Surrogate-model predictions

ML-DFT-HSE06 gives O on Si's site next to interstitial N in 4H-SiC [P63mc] a pairing energy for neutral pair from neutral constituents (energy cost of separating the pair) of 2.88 eV.
surrogate DFT-HSE06 predicts that the Fe(Hf)-Ta(Hf) associate in hafnium oxide [Pca2_1, No. 29] has a pairing energy for Fe(Hf)′′ + Ta(Hf)′′′′′ ⇌ (Fe(Hf)-Ta(Hf))′′′′′′′ (energy cost of separating the pair) of -1.1 eV.
ML-estimated DFT-HSE06 gives the B(Si)-Na(Si) associate in hafnon (hafnium silicate) (remark: shallow levels aren't counted) a (+/0) donor level above the valence band of 1.02 eV.
surrogate DFT-HSE06 predicts that the Ba(Hf)-V(Zr) associate in ordered Hf0.5Zr0.5O2 [Pc, No. 7] (ordered arrangement of the alloy atoms) has a pairing energy for neutral pair from neutral constituents (energy cost of separating the pair) of 2.29 eV.
ML-estimated DFT-HSE06 gives the As(N)-Co(i) associate in wurtzite gallium nitride a pairing energy for As(N)• + Co(i)•• ⇌ (As(N)-Co(i))••• (energy cost of separating the pair) of 0.32 eV.
ML-DFT-HSE06 predicts that the As(Zr)-O(i) associate in monoclinic zirconia [P2_1/c, No. 14] has a pairing energy for As(Zr)• + O(i)′′ ⇌ (As(Zr)-O(i))′ (energy cost of separating the pair) of 0.88 eV.
surrogate DFT-HSE06 predicts that In on Ge's site next to Sb on Ge's site in rutile GeO2 [P42/mnm] has a pairing energy for Fermi energy at the valence band edge (energy cost of separating the pair) of 0.1 eV.
ML-DFT-HSE06 gives the N(O)-P(O) associate in monoclinic gallium oxide (remark: shallow levels aren't counted) a (2+/0) transition level above the valence band of 2.36 eV.
estimated DFT-HSE06 gives Ga on N's site next to Sn on Si's site in beta-Si3N4 [P63/m] (remark: shallow levels aren't counted) a (0/-) acceptor level above the valence band of 3.55 eV.
ML-predicted DFT-HSE06 gives the Ga(Si)-C(i) associate in alpha-quartz silica [P3_221, No. 154] a pairing energy for Ga(Si)′ + C(i)′′ ⇌ (Ga(Si)-C(i))′′′ (energy cost of separating the pair) of -1.09 eV.
ML-estimated DFT-HSE06 gives the K(i)-N(i) associate in silicon-I (remark: shallow levels aren't counted) a (+/0) donor level above the valence band of 0.31 eV.
ML-estimated DFT-HSE06 gives the Nb(Al)-O(i) associate in α-alumina [R-3c, No. 167] (remark: shallow levels aren't counted) a (2-/3-) triple acceptor level above the valence band of 7.88 eV.
estimated DFT-HSE06 predicts that the Cl(O)-In(Ti) associate in rutile titanium dioxide has a pairing energy for Cl(O)••• + In(Ti)′ ⇌ (Cl(O)-In(Ti))•• (energy cost of separating the pair) of 0.24 eV.
ML-estimated DFT-HSE06 predicts that the Au(Si)-Zn(Ge) associate in zinc-blende Si0.5Ge0.5 (ordered arrangement of the alloy atoms) has a pairing energy for Fermi energy at the conduction band edge (energy cost of separating the pair) of -0.46 eV.
surrogate DFT-HSE06 predicts that Be on W's site next to P on Se's site in 2H-WSe2 [P63/mmc] has a pairing energy for Be(W)× + P(Se)′ ⇌ (Be(W)-P(Se))′ (energy cost of separating the pair) of 0.58 eV.
ML-predicted DFT-HSE06 gives the As(In)-Ga(In) associate in c-indium oxide (remark: shallow levels aren't counted) a (2+/0) transition level above the valence band of 2.33 eV.
ML-DFT-HSE06 gives the As(O)-C(Zn) associate in B4 zinc oxide a pairing energy for As(O)′ + C(Zn)•• ⇌ (As(O)-C(Zn))• (energy cost of separating the pair) of 2.88 eV.
ML-predicted DFT-HSE06 predicts that the Te(N)-V(Al) associate in wurtzite aluminum nitride has a pairing energy for Te(N)• + V(Al)× ⇌ (Te(N)-V(Al))• (energy cost of separating the pair) of 4.94 eV.
ML-estimated DFT-HSE06 predicts that In-site Ba next to vanadium in an interstitial position in zinc-blende indium phosphide [F-43m, No. 216] has a pairing energy for Ba(In)′ + vanadium(i)••• ⇌ (Ba(In)-vanadium(i))•• (energy cost of separating the pair) of 1.27 eV.
ML-estimated DFT-r2SCAN gives Zr(i) migration in zinc-blende aluminum arsenide (q = +4) a migration barrier of 2.24 eV.
ML-predicted DFT-HSE06 predicts that the Se(F)-K(i) associate in alpha-calcium fluoride has a pairing energy for neutral pair from neutral constituents (energy cost of separating the pair) of 5.77 eV.